Estimates for ideal, clean interfaces

formula & functional & remark & work of separation [J m⁻²] \\
\hline
Fm-3m Ag(100) on Fddd Sc2Se3(001) & ML-predicted r²SCAN+rVV10 & this method failed a lab check: work of separation & 0.9 \\
P21/m Ta2Se3(10-1) on I4/mcm W5Si3(100) & ML-predicted r²SCAN+rVV10 & - & 1.4 \\
tetragonal PdHg (101)/hexagonal Mo2GaC (0001) & ML-predicted r²SCAN+rVV10 & - & 3.4 \\
1T'-MoTe2 (001)/body-centered tetragonal In (101) & ML-predicted r²SCAN+rVV10 & - & 0.5 \\
Fm-3m NbN(100) on Pm-3m CsPbF3(110) & ML-predicted r²SCAN+rVV10 & this method failed a lab check: work of separation & 0.9 \\
rutile IrO2 (100)/hexagonal ZnO (0001)B & ML-predicted r²SCAN+rVV10 & this method failed a lab check: work of separation & 2.4 \\
pyrochlore Bi2Ru2O7 (111)/orthorhombic Pd2B (110) & ML-predicted r²SCAN+rVV10 & - & 1.3 \\
bcc V (110)/hexagonal WN (10-10) & ML-predicted r²SCAN+rVV10 & - & 5 \\
tetragonal Hf3Ge2 (111)/PbFCl-type NdOCl (001) & ML-predicted r²SCAN+rVV10 & this method failed a lab check: work of separation & 0.7 \\
scheelite CaWO4 (101)/cubic BAs (110) & ML-predicted r²SCAN+rVV10 & - & 0.4 \\
P63/mmc Lu(0001) on Cmcm Fe3Al2Si4(001) & ML-predicted r²SCAN+rVV10 & - & 3.9 \\
orthorhombic NbB (010)/zircon-type TbVO4 (110) & ML-predicted r²SCAN+rVV10 & this method failed a lab check: work of separation & 2.3 \\
spinel MgIn2S4 (100)/stannite Ag2ZnSnS4 (001) & ML-predicted r²SCAN+rVV10 & - & 0.5 \\
hexagonal NiAs (10-10)/hexagonal VB2 (10-12) & ML-predicted r²SCAN+rVV10 & - & 2.8 \\
Fd-3m ZrMo2(111) on Fm-3m Rh(100) & ML-predicted r²SCAN+rVV10 & - & 6 \\
cubic LaCd (110)/B20 PdGa (110) & ML-predicted r²SCAN+rVV10 & - & 2.7 \\